A fitted model's guesses:

NaCd2BS4 [I-42m], B vacancy, in the growth that favours it most | ML-r2SCAN+rVV10 with HSE06 band edges (remark: further charges may be stable) | formation energy (EF = Eg/2): 2.40 eV
Zr7Ba2O16 [No. 1], neutral O vacancy, O-rich | ML-r²SCAN | E_f: 6.15 eV